Neural-network predictions for possibly hypothetical materials.

| formula | space group | theory | imaginary part of the interband dielectric function at 0.5 eV |
|---|---|---|---|
| Ag$_2$CuTeSe$_4$ | #82 | ML-DFT-r2SCAN | 10.9 |
| CuAgIn$_6$ | #65 | ML-DFT-r2SCAN | 122 |
| Ta$_6$Be$_{15}$V$_3$W$_6$Au$_8$ | #12 | ML-DFT-r2SCAN | 73 |
| La2PdZnSn2 | P-6m2 | ML-DFT-r2SCAN | 12.7 |
| La$_6$Mg$_8$Si$_8$Ir$_8$Pb | #6 | ML-DFT-r2SCAN | 40.9 |
| Sr$_2$SnGe$_2$ | #65 | ML-DFT-r2SCAN | 23.8 |
| Pd2NiAl | Cmmm | ML-DFT-r2SCAN | 54 |
| Sr$_2$CoTe | #11 | ML-r2SCAN+rVV10 | 7.7 |
| HfRhRuPt | #47 | ML-DFT-r2SCAN | 43.6 |
| Rb$_4$Sb$_8$Rh$_3$Au$_3$ | #15 | ML-DFT-r2SCAN | 29.6 |
| Mg$_2$Ni$_6$Pd$_{11}$Au$_3$ | #12 | ML-DFT-r2SCAN | 97 |
| YNbCr$_6$CdGe$_7$ | #160 | ML-DFT-r2SCAN | 30.1 |
| rock-salt dysprosium monosulfide | - | ML-r2SCAN+rVV10 | 5.9 |
| Mg$_5$Zr$_3$ | #65 | ML-DFT-r2SCAN | 76 |
| Ca$_3$In$_5$Ga$_{13}$Ag$_{12}$ | #156 | ML-DFT-r2SCAN | 152 |
| Sc$_3$Ti$_6$Mo$_{22}$ | #12 | ML-DFT-r2SCAN | 125 |